Estimates for ideal, clean interfaces

We ran ML-estimated r2SCAN+rVV10 on a film of tetragonal NbP(001) on rhombohedral KErTe2(11-20) (remark: this method failed a lab check: work of separation) and found that its W_sep is 1.64 J/m^2.
We ran ML-estimated r2SCAN+rVV10 on a film of tetragonal V3B2(110) on hexagonal SrP(10-10) (remark: this method failed a lab check: work of separation) and found that its W_sep is 2.85 J/m^2.
We ran ML-estimated r2SCAN+rVV10 on a film of orthorhombic Pd3S(111) on cubic RuAl(110) and found that its W_sep is 3.53 J/m^2.
We ran ML-estimated r2SCAN+rVV10 on a film of cubic PbS(111) on rhombohedral Ca2PI(0001) and found that its W_sep is 0.35 J/m^2.
We ran ML-estimated r2SCAN+rVV10 on Pmmn Cu3Sn(100) on R-3m KLuS2(10-14) (remark: this method failed a lab check: work of separation) and found that its W_sep is 0.53 J/m^2.
When a film of orthorhombic YGe(010) on C15 PrPt2(110) is calculated with ML-estimated r2SCAN+rVV10, the W_sep is 2.92 J/m^2.
We ran ML-estimated r2SCAN+rVV10 on a film of monoclinic ZnV2O6(10-1) on tetragonal Ba2ZrO4(110) and found that its W_sep is 0.96 J/m^2.
When a film of face-centered cubic Au(111) on cubic PtSn2(110) is calculated with ML-estimated r2SCAN+rVV10, the W_sep is 1.75 J/m^2.
When a film of tetragonal CoSn2(100) on face-centered cubic Pt(110) is calculated with ML-estimated r2SCAN+rVV10, the W_sep is 3.87 J/m^2.
We ran ML-estimated r2SCAN+rVV10 on a film of B2 TmTl(111) on orthorhombic CuTe(001) and found that its W_sep is 1.54 J/m^2.
When P6/mmm YCo5(10-10) on P-3m1 MgCl2(0001) is calculated with ML-estimated r2SCAN+rVV10 (remark: this method failed a lab check: work of separation), the W_sep is 0.39 J/m^2.
We ran ML-estimated r2SCAN+rVV10 on a film of cubic K2PdCl6(111) on rhombohedral CdCl2(0001) and found that its W_sep is 0.21 J/m^2.